Nb3W2La in P4/mmm by ML-r2SCAN => estimated band gap Eg 0.00 eV
a-Nb0.8Nd0.2O2.3/4H-SiC by ML-r2SCAN with hybrid band edges (remark: a learned potential made the glass; this method failed a lab check; 4f levels left out) => conduction band offset (Nb0.8Nd0.2O2.3 relative to 4H-SiC) -0.18 eV
a-Zr0.51La0.37Ti0.12Ox by ML-r2SCAN+rVV10 (remark: a learned potential made the glass) => dens. 5.63 g/cm³
SmPd2Ge2 in I4/mmm, (107) surface by ML-RPBE => DFT-RPBE adsorption energy E_ads of C 3.07 eV
amorphous Nb71W20Ga9 oxide by ML-r2SCAN (remark: a learned potential made the glass) => DC dielectric constant 17.0
Tl2SrO4 in C2/m, (131) surface plane by ML-r2SCAN+U => ionisation energy 5.63 eV
InSm3N in Pm-3m, neutral vacant N site, at the N-rich extreme by ML-r2SCAN => E_f 4.36 eV
CdSnAsP in Cc by ML-r2SCAN => optical dielectric constant calculated with r2SCAN 12.7
CoSi2(111)/ML MoSSe (S side down) contact by ML-r2SCAN+rVV10 with HSE06 band edges (remark: this method failed a lab check) => electron Schottky barrier 0.77 eV
RhTi3Y2P4 in P-4m2 by ML-r2SCAN => plasma frequency ωp 2.60 eV
TiSi(210) (FeB structure) with a NiAl(110) overlayer by ML-r2SCAN+rVV10 (remark: this method failed a lab check) => interface separation energy 2.80 J m⁻²
CeRh2As2 in P4/nmm, (001) surface by ML-r2SCAN => workfunction 4.13 eV
Mg4CN3 in Pm-3m, N migration by the vacancy mechanism, path: the easiest by ML-r2SCAN on a learned potential's paths => barrier height for migration 1.95 eV
ErPt2/Ga2AsSb(110) interface by ML-r2SCAN => interfacial energy γ 0.36 J m⁻²
TiIr on Si(001), with segregated In by ML-r2SCAN with HSE06 band edges (remark: this method failed a lab check) => electron Schottky barrier 0.44 eV
CdxMg1−xTe (x = 0.625)/HgxMg1−xTe (x = 0.0625) interface, coherently strained to (001)-oriented Cd0.375Mg0.625Te by ML-HSE06 + SOC (remark: this method failed a lab check) => CBO (Hg0.0625Mg0.9375Te − Cd0.625Mg0.375Te) 0.47 eV
trigonal CaMg2Sb2(0001) on tetragonal AgTcO4(101) by ML-r2SCAN+rVV10 with HSE06 band edges => VBO (CaMg2Sb2 − AgTcO4) 2.50 eV
Al2Ir3Fe in P4/mmm by ML-r2SCAN => electrical resistivity at 300 K 9.9 uOhm cm
Bi2SnF8 in P1 by ML-r2SCAN+rVV10 => formation energy from the elements -2.61 eV per atom
NiRh on amorphous SiO2 by ML-r2SCAN (remark: a learned potential made the glass; this method failed a lab check) => WF_eff 4.47 eV
a-S0.63Ge0.19Sb0.18 by an ML model of a learned potential => dens. 3.20 g/cm³
GaZnPS in R3m, Pd dopant on a Zn site by an ML model of the study of a defect (r2SCAN, against HSE06's band edges, with one trapped carrier's self-interaction removed) (remark: further charges may be stable) => defect formation energy (DFE) with EF at the center of the band gap, under defect-favoring growth conditions 1.28 eV
a-Se0.4S0.31Si0.29 by ML-r2SCAN with HSE06's shift (remark: a learned potential made the glass; this method failed a lab check) => estimated Tauc bandgap Eg 2.75 eV
Sn6Ir4Sc in Immm by ML-r2SCAN => formation energy from the elements -0.36 eV per atom